- Mg2 Na1 O10 V3 (P-1, no. 2): ML-r2SCAN meta-GGA Young's modulus 102 GPa